Please note that all values here are machine-learned estimates of the indicated method's results, not actual calculations or measurements. Some random noise has been added.

The predicted binding energy for a complex of the N_O substitutional defect and the Co interstitial at nearest-neighbour separation in wurtzite ZnO (remark: all defects neutral), using surrogate HSE06, is 2.88 eV.
The neutral complex binding energy for an extra Zn atom between lattice sites directly beside Mn on the Al sublattice in Al2O3 (R-3c), according to surrogate HSE06, is 2.51 eV.
For the nearest-neighbour configuration of a single Au interstitial and an extra Pd atom between lattice sites in Si2N2O (Cmc21), surrogate HSE06 gives the neutral-pair binding energy as about 3.1 eV.
This section concerns a single H interstitial as a nearest neighbour of F occupying one O site in θ-Al2O3, whose neutral-pair binding energy (positive when the pair is more stable than its separate neutral parts) in surrogate HSE06 is -0.1 eV.
Estimated pair dissociation energy (energy needed to split the neutral pair into isolated neutral defects) for Cd occupying one C site and a single C interstitial on neighbouring sites in C (surrogate HSE06): about 2.31 eV.
Surrogate HSE06 | an added vanadium atom on top of the layer in the first coordination shell of a single Pd adatom in monolayer WS2 | binding energy (energy released when two neutral defects form a neutral pair) | 2.0 eV
The binding energy (neutral pair relative to its separate neutral parts, positive if bound) for a single O interstitial immediately neighbouring one Ni atom in place of a host Ga atom in zinc-blende GaP, according to surrogate HSE06, is 0.7 eV.
For a system consisting of a complex of Ba substituting for La and Na substituting for La at nearest-neighbour separation in LaAlO3 (R-3c), the surrogate HSE06 complex binding energy (sum of the two neutral formation energies minus that of the neutral pair) is about -0.4 eV.
According to surrogate HSE06, the pair binding energy (energy of the isolated neutral defects minus that of the neutral pair) for a single Pd interstitial directly beside the Mo_i defect in zinc-blende ZnTe equals 1.2 eV.
Our surrogate HSE06 estimate of the pairwise binding energy for the Pt interstitial adjacent to the Mn interstitial in zinc-blende CdTe (remark: all defects neutral) is 1.8 eV.
Based on surrogate HSE06, the binding energy (cost of moving the two defects far apart, all species neutral) for the nearest-neighbour pair of a vacant Al site and substitutional In on the La site in rhombohedral LaAlO3 is estimated at about 0.3 eV.
The table lists the surrogate HSE06 defect-pair binding energy (all species neutral, positive for attraction) for the defect formed when a vacant Al site captures one Au atom in an interstitial position in wurtzite AlN as 6.5 eV.
Turning to the product of a single Fe interstitial falling into a vacancy left by a missing Si atom in α-quartz SiO2, the surrogate HSE06 pair stabilization energy (energy saved by combining two neutral defects into a neutral complex) amounts to 10.65 eV.
The binding energy (drop in energy from two distant neutral defects to one neutral pair) that surrogate HSE06 assigns to substitutional Te on the O site paired with interstitial W at nearest-neighbour distance in β-Ga2O3 is -0.18 eV.
For a single W interstitial adjacent to one Co atom in place of a host Ti atom in rutile TiO2, the binding energy (energy released when two neutral defects form a neutral pair) at the surrogate HSE06 level of theory is about 3.27 eV.
The surrogate HSE06 prediction for the binding energy (drop in energy from two distant neutral defects to one neutral pair) of a complex of the S-on-C substitution and Cu on the Si sublattice at nearest-neighbour separation in 3C-SiC is about 4.3 eV.
Entry for one Ag atom in place of a host Zn atom adjacent to interstitial Ru in ZnS (F-43m): surrogate HSE06 neutral-pair binding energy = 3.5 eV.
The short answer is that the surrogate HSE06 binding energy for a single B interstitial as a nearest neighbour of the Pd-on-Si substitution in α-quartz SiO2 (remark: all defects neutral) is 9.56 eV.
